Estimated by a model fitted to DFT

{"formula": "monoclinic hafnium oxide", "case": "P–vacancy pair moving on the Hf sublattice, q = -3", "xc": "ML-r2SCAN meta-GGA", "migration barrier [eV]": 4.59}
{"formula": "gallium nitride", "case": "Na-Sn pair (Na_Ga–Sn_Ga)", "xc": "ML-HSE06 hybrid DFT", "binding energy (positive if they attract) (Na_Ga(-2) + Sn_Ga(+1) → Na_Ga–Sn_Ga(-1)) [eV]": 0.91}
{"formula": "silicon", "case": "vacancy-Cr pair (V_Si–Crᵢ)", "xc": "ML-HSE06 hybrid DFT", "binding energy (positive if they attract) (between neutral defects) [eV]": 2.87}
{"formula": "rhombohedral lanthanum aluminate", "case": "Sr-Y pair (Sr_La–Y_Al)", "xc": "estimated HSE06 hybrid DFT", "binding energy (positive if they attract) (Sr_La(-1) + Y_Al(+1) → Sr_La–Y_Al(0)) [eV]": 0.26}
{"formula": "cubic diamond (carbon)", "case": "As-In pair (As_C–In_C)", "xc": "estimated HSE06 hybrid DFT", "binding energy (positive if they attract) (As_C(+1) + In_C(+1) → As_C–In_C(+2)) [eV]": -0.5}
{"formula": "beta-Si3N4", "sg": "P63/m", "case": "Be on Si's site next to a vacancy of N", "xc": "estimated HSE06 hybrid DFT", "remark": "shallow levels aren't counted", "transition level above valence band (-1/-2) [eV]": 4.85}
{"formula": "4H-silicon carbide", "case": "B-Pd pair (B_C–Pd_Si)", "xc": "ML-estimated HSE06 hybrid DFT", "binding energy (positive if they attract) (B_C(0) + Pd_Si(0) → B_C–Pd_Si(0)) [eV]": 1.53}
{"formula": "cuprite cuprous oxide", "case": "Ca-vacancy pair (Ca_Cu–V_O)", "xc": "estimated HSE06 hybrid DFT", "remark": "shallow levels aren't counted", "transition level above valence band (+1/-1) [eV]": 1.66}